{"compound": "amorphous 71HfO2–16BaO–13TiO2 (mol%)", "method": "ML-r²SCAN+rVV10", "remark": "a learned potential made the glass", "formation energy [eV atom⁻¹]": -3.65}
{"compound": "amorphous 32.5Bi2O3–45SnO2–22.5TeO2 (mol%)", "method": "ML-r²SCAN+rVV10", "remark": "a learned potential made the glass", "formation energy [eV atom⁻¹]": -1.49}